formula  theory  remark  result
a-Ge0.27As0.31Te0.36Se0.06  ML-r2SCAN+D3  a learned potential made the glass  predicted band gap Eg excluding band-tail states 1.1 eV
amorphous aluminum silicon yttrium titanium oxynitride (Si/(Al+Si+Y+Ti) = 0.33, Y/(Al+Si+Y+Ti) = 0.2, Ti/(Al+Si+Y+Ti) = 0.06, N/(N+O) = 0.3)  ML-hybrid DFT (HSE06)  a learned potential made the glass  predicted band gap including tail states 3.7 eV